Rough figures, taken from calculations and perturbed at random

| Crystal | Symmetry | System | Functional | Remark | Result |
|---|---|---|---|---|---|
| quartz (silicon dioxide) | P3_221 | (F_i–C_O) defect complex | approximate HSE06 | C_O–F_i can rearrange into a lower defect | transition level ε(0/-1) measured down from the CBM 1.74 eV |
| baddeleyite (zirconium oxide) | - | (Sc_Zr–N_O) defect complex | approximate HSE06 | - | transition level ε(+1/-2) measured from the VBM 1.75 eV |
| tetragonal titania | I4_1/amd | migration of the Ag interstitial, anatase, q=+2, unpaired electrons: 1 | approximate r2SCAN | - | migration barrier in all three dimensions 0.39 eV |
| baddeleyite-type hafnium dioxide | - | (La_Hf–C_O) defect complex | approximate HSE06 | - | transition level ε(-1/-2) measured from the VBM 3.4 eV |
| θ-Al2O3 | C2/m | N on O's site next to a vacancy of O | approximate HSE06 | a lower state of N_O–v_O(+2) may be missing | transition level ε(+3/+2) measured down from the CBM 6.05 eV |
| 2H-tungsten disulphide | P6_3/mmc | (Va_S–N_S) defect complex | approximate HSE06 | - | pair binding energy (neutral pair from neutral constituents, positive = bound) 0.66 eV |
| cubic zinc(II) sulfide | F-43m | migration of the Ca interstitial, zinc-blende, q=+2 | approximate HSE06 | - | migration barrier in all three dimensions 0.98 eV |
| wurtzite aluminium nitride | P6_3mc | (N_i–Ge_Al) defect complex | approximate HSE06 | - | transition level ε(0/-2) measured from the VBM 4.75 eV |
| CdTe | F-43m | Cu migration by the vacancy mechanism, zinc-blende, on Cd's site, paired with a vacancy of Cd, charge -3 | approximate r2SCAN | The guest and the vacancy have formal charges of one sign, so they may repel, and be kept together only by the definition | migration barrier in all three dimensions 0.7 eV |
| rhombohedral perovskite lanthanum aluminum oxide | - | (Va_Al–Si_Al) defect complex | approximate HSE06 | the host may rearrange around Si_Al–v_Al(+1) | pair binding energy (Si_Al⁺¹ + Va_Al⁰ -> (Si_Al–Va_Al)⁺¹, positive = bound) 0.5 eV |
| wurtzite GaN | P63mc | F on N's site next to Zn on Ga's site | approximate HSE06 | - | pair binding energy (Fermi level at the conduction band minimum, positive = bound) 0.62 eV |
| zinc-blende GaAs | F-43m | Be on Ga's site next to Mg on Ga's site | approximate HSE06 | - | pair binding energy (Fermi level in the middle of the gap, positive = bound) -0.53 eV |
| 4H-carborundum | - | (S_C–Ga_Si) defect complex | approximate HSE06 | - | pair binding energy (neutral pair from neutral constituents, positive = bound) 3.69 eV |
| BN | F-43m | S on N's site next to a vacancy of N | approximate HSE06 | S_N–v_N can rearrange into a lower defect; at or just beyond a band edge in HSE06 | transition level ε(+3/+2) measured from the VBM -0.24 eV |
| cubic aluminium arsenide | F-43m | migration of the Ta interstitial, zinc-blende, q=0, unpaired electrons: 1 | approximate r2SCAN | The search reached its limit of time before it had tried every likely hop, so a lower path is likelier than usual; If the spin changes on the way, to 3 unpaired electrons, the barrier in r2SCAN could be as low as 2.01 eV | migration barrier in all three dimensions 2.46 eV |
| cubic gallium(III) phosphide | F-43m | migration of the Al interstitial, zinc-blende, q=+3 | approximate HSE06 | - | migration barrier in all three dimensions 1.31 eV |
| Sc2O3 | Ia-3 | Zn migration by the interstitial mechanism, bixbyite, charge 0 | approximate r2SCAN | - | migration barrier in all three dimensions 0.8 eV |
| cubic carbon | Fd-3m | migration of the Co interstitial, diamond-cubic, q=+1, unpaired electrons: 2 | approximate r2SCAN | - | migration barrier in all three dimensions 0.77 eV |
| monoclinic gallia | - | (Si_Ga–Fe_Ga) defect complex | approximate HSE06 | - | transition level ε(+1/0) measured down from the CBM 0.97 eV |
| ZnTe | F-43m | N on Te's site next to a vacancy of Zn | approximate HSE06 | N_Te–v_Zn can rearrange into a lower defect | pair binding energy (N_Te⁻¹ + Va_Zn⁻¹ -> (N_Te–Va_Zn)⁻², positive = bound) -0.35 eV |
| hexagonal trisilicon tetranitride | P6_3/m | migration of the Zr interstitial, β-phase, q=+2, unpaired electrons: 2 | approximate r2SCAN | - | migration barrier along [0 0 1] 1.08 eV |
| B4 zinc(II) oxide | - | (Li_i–Ag_Zn) defect complex | approximate HSE06 | - | pair binding energy (Fermi level at the conduction band minimum, positive = bound) 0.67 eV |
| α-quartz germanium oxide | P3_121 | Al_Ge | approximate HSE06 | - | transition level ε(0/-1) measured from the VBM 1.91 eV |
| 2H-tungsten(IV) selenide | - | (H_i–Re_W) defect complex | approximate HSE06 | - | transition level ε(+1/0) measured down from the CBM 0.74 eV |